Calculated results with some random noise added

| Formula | Symmetry | Case | Functional | Remark | Result |
|---|---|---|---|---|---|
| m-ZrO2 | - | C_O substitutional defect with the C_O substitutional defect as its nearest neighbour | approximate HSE06 | a level of C_O–C_O may be missing | +4/+2 ionization level above the VBM 2.25 eV |
| diamond cubic Si | Fd-3m | P on the Si sublattice and one Au atom in place of a host Si atom side by side | approximate HSE06 | - | +1/0 level, VBM-referenced 0.24 eV |
| α-Al2O3 | - | single Ca atom replacing Al and La on the Al sublattice on neighbouring sites | approximate HSE06 | the host may rearrange around Ca_Al–La_Al(+1) | energy of the +2/+1 transition above the valence band top 0.85 eV |
| monoclinic HfO2 | - | nearest-neighbour pair of interstitial O and the Ti-on-Hf substitution | approximate HSE06 | - | transition level for +1/0 relative to the VBM 0.81 eV |
| wurtzite GaN | - | arsenic atom occupying a nitrogen site paired with zinc on the gallium site | approximate HSE06 | As_N–Zn_Ga can rearrange into a lower defect | transition level above valence band (0/-1) 1.18 eV |